Estimates for ideal, clean interfaces

ML-estimated r2SCAN+rVV10 predicts that P4/mmm FePt(001) on Fm-3m Cs2TeCl6(100) (remark: this method failed a lab check: work of separation) has a work of separation of 0.4 J/m^2.
ML-estimated r2SCAN+rVV10 gives Ni(001) in contact with LiAlO2(100) (γ-LiAlO2 structure) (remark: this method failed a lab check: a work of adhesion's change between two substrates) a work of separation of 0.96 J/m^2.
ML-estimated r2SCAN+rVV10 gives Im-3m Cs(110) on Pnma LaYO3(001) (remark: this method failed a lab check: work of separation) a work of separation of 0.3 J/m^2.
ML-estimated r2SCAN+rVV10 predicts that BaMoO3(110) (Pm-3m) grown on Ca3WO6(001) (P21/c) (remark: this method failed a lab check: work of separation) has a work of separation of 1.69 J/m^2.
ML-estimated r2SCAN+rVV10 gives Cd(0001) in contact with Y-terminated YB2(11−21) (aluminium diboride structure) (remark: this method has passed no lab check, and failed one on pairs that react) a work of separation of 1.61 J/m^2.
ML-estimated r2SCAN+rVV10 predicts that P42/mnm TaO2(100) on Fm-3m Pb(110) has a work of separation of 0.41 J/m^2.
ML-estimated r2SCAN+rVV10 predicts that TiB2(10-12) (P6/mmm) grown on Ni3Se2(01-12) (R32) has a work of separation of 2.67 J/m^2.
ML-estimated r2SCAN+rVV10 predicts that PaAs(100) (Fm-3m) grown on Al2O3(100) (C2/m) (remark: this method failed a lab check: work of separation) has a work of separation of 0.62 J/m^2.